Rough figures, taken from calculations and perturbed at random

silicon, As_i with charge -1 / approximate HSE06 / rate-limiting migration barrier (in all three dimensions) 0.67 eV
zinc-blende AlAs, In_int carrying total charge +1 / approximate r2SCAN / energy barrier for diffusion (excluding formation) (in all three dimensions) 0.33 eV